Machine-learning estimates for possibly hypothetical materials (not calculations):

With ML-r²SCAN, we obtain for ScCo4Ir4Ge2 (space group I-42m) a θCW of 787 K. Calculations on Ca₂SiB₂O₇ (space group P4̄2₁m, No. 113) with ML-r²SCAN yield a maximum longitudinal piezoelectric voltage coefficient of 12 mV m/N. With ML-r²SCAN+rVV10, we obtain for TlAgPb₂I₆ (space group R3, No. 146) a SOC-corrected cohesive energy of 2.11 eV/atom. Calculations on TlBe₂As₃O₁₀ (space group P4₂/mmc, No. 131) with ML-r²SCAN shifted to the HSE06 gap yield a Δn(589 nm) of 0.0214.